Estimates, from a fitted model

Columns: ML-estimated elastic constant C44 [GPa]; ML-estimated formation enthalpy [eV/at.]
Li₂AlPWO₈, 44.7 -2.66
Ca3LaRhO6, 64 -2.89
Mn₀.₉₈Mg₀.₀₁Ca₀.₀₀₇₅Cd₀.₀₀₂₅CO₃, 43.6 -1.86
CoCuNi, 93 0.00
Zn₀.₅₄Sr₀.₄₆F₂, 23.2 -3.35
Ti0.1Sb0.9, 26.2 -0.16
Ca₀.₉₈H₂Mn₀.₀₂O₂, 11.6 -2.04
Sb₂Te₂.₅₅Pd₀.₄₅, 20.9 -0.20
Rb₃N, 1.57 0.08
Nb0.4V0.6, 32.6 -0.06
Zr₂Ga₂O₇ (Fd3̄m), 102 -3.05
FeSbCu2, 59 0.01
Ag₀.₉₄Mg₀.₀₆, 43.2 -0.02
Mo₅B₂Sn, 140 -0.26
TeF₆ (Im3̄m), 4.93 -2.05
ScNi₂B₂Si, 93 -0.64
Sm₂Ge₂O₇ (Fd3̄m), 114 -2.94
KSr₀.₉₈Tm₀.₀₂Br₃ (Pm3̄m), 6.6 -2.31
K₃Ga₂Cl₆Br₃, 5.5 -1.71
W0.6Ge0.4S2, 13.4 -0.64
Ga0.93Y0.07N, 83 -0.76
Mo₄.₈₅V₀.₁₅SiB₂ (I4/mcm), 173 -0.42
BaSr₃I₈, 7.7 -1.96
Gd2Zn2Co3Ir3, 55 -0.42